These calculated values have been blurred a little, so none is exact.

For the P-for-Si substitution in layer 5 of wide a-Ti0.50(Si,Ge)0.50/Si0.5Ge0.5 interface sample 3 (site 3, NN: 1 Ge + 3 Si), the n-SBH change expected from approximate r2SCAN (VASP, unrelaxed) is -0.3 eV.
Going by approximate HSE06+SOC, the n-SBH change for substitutional In on Si site 1 (1 Hf and 4 Si neighbors) in layer 2 of the a-Hf0.50Si0.50/Si interface (sample 3) should be about 0.27 eV.
[approximate r2SCAN (VASP, relaxed, spin orbit: False)] The n-SBH change for the indium interstitial at site 1, surrounded by 4 Ge and 3 Si atoms, in an amorphous Ti0.33(Si,Ge)0.67 contact layer on Si0.5Ge0.5 (sample 1) is about -0.06 eV.
Going by approximate r2SCAN (VASP, relaxed), the n-SBH change for the boron dopant replacing silicon at site 1 of atomic plane 4 (coordinated by 4 Si) at the interface between silicon and amorphous Ti0.50Si0.50, sample 6 should be about 0.71 eV.
Within approximate HSE06+SOC, the n-SBH change for B for Ge in plane 1 (site 4, with 5 Ti, 1 Ge and 1 Si as neighbours) at a contact of amorphous Ti0.62(Si,Ge)0.38 on Si0.5Ge0.5, sample 4 comes to 0.13 eV.
The n-SBH change that approximate HSE06+SOC assigns to the phosphorus dopant replacing silicon at site 1 of atomic plane 4 (coordinated by 4 Si) at the interface between silicon and amorphous Pt0.50Si0.50, sample 3 is -1.06 eV.
Using approximate HSE06 (VASP, unrelaxed), we find that the n-SBH change for the S-for-Si substitution in layer 5 of wide a-Ti0.50(Si,Ge)0.50/Si0.5Ge0.5 interface sample 3 (site 3, NN: 1 Ge + 3 Si) is about -0.7 eV.
The n-SBH change that approximate r2SCAN (Ansatz, on VASP's structure) assigns to S in a void of the film (site 1, with 4 Ti, 2 Ge and 1 Si as neighbours) at a contact of amorphous Ti0.62(Si,Ge)0.38 on Si0.5Ge0.5, sample 4 is 0.00 eV.
For Sb for Ge in plane 3 (site 5, with 1 Ge and 3 Si as neighbours) at a contact of amorphous Ti0.50(Si,Ge)0.50 on Si0.5Ge0.5, wide sample 6, the n-SBH change expected from approximate r2SCAN (VASP, relaxed) is about -0.39 eV.
In approximate r2SCAN (VASP, relaxed), the n-SBH change associated with interstitial carbon occupying a film void with no near neighbours (site 1) in model 12 of the amorphous Ti0.50Si0.50-on-silicon contact is about 0.08 eV.
Approximate r2SCAN (VASP, relaxed) n-SBH change for wide sample 1 of the contact of amorphous Ti0.50Si0.50 on silicon with Si replaced by P at plane 5, site 8 (4 Si neighbours): about -0.37 eV.
The approximate r2SCAN (Ansatz, on VASP's structure) result for the n-SBH change of Ga for Ge in plane 1 (site 3, with 1 Ti, 2 Ge and 1 Si as neighbours) at a contact of amorphous Ti0.33(Si,Ge)0.67 on Si0.5Ge0.5, sample 2 is 0.26 eV.
Q: What is the approximate r2SCAN (VASP, relaxed) n-SBH change for Sb for Ge in plane 4 (site 6, with 2 Ge and 2 Si as neighbours) at a contact of amorphous Ti0.50(Si,Ge)0.50 on Si0.5Ge0.5, wide sample 6? A: -0.3 eV.
Note on As substituting for Ge in an amorphous Ti0.62(Si,Ge)0.38 contact film on Si0.5Ge0.5 (sample 1, site 7, 8 Ti and 1 Si neighbors): n-SBH change with approximate r2SCAN (VASP, relaxed) is 0.03 eV.
Applied to substitutional B on Si site 2 (3 Ge and 1 Si neighbors) in layer 4 of the a-Ti0.33(Si,Ge)0.67/Si0.5Ge0.5 interface (sample 4), approximate r2SCAN (VASP, relaxed, force limit: 0.01) gives the n-SBH change as 0.74 eV.
Result for the As-on-Ge defect in atomic layer 5 (site 3, next to 2 Ge and 2 Si atoms) of the Si0.5Ge0.5/amorphous Ti0.50(Si,Ge)0.50 junction, sample 22, approximate r2SCAN (VASP, relaxed) level, n-SBH change: about -0.91 eV.
For an amorphous Ti0.50Si0.50 contact on Si (sample 6) with Al in place of the Si atom at site 4 in the film (adjacent to 6 Ti and 1 Si), we find the approximate r2SCAN (VASP, unrelaxed) n-SBH change to be 0.11 eV.
The table lists the approximate r2SCAN (Ansatz, unrelaxed) n-SBH change for wide sample 1 of the contact of amorphous Ti0.50Si0.50 on silicon with Si replaced by B at plane 3, site 1 (4 Si neighbours) as about 0.30 eV.
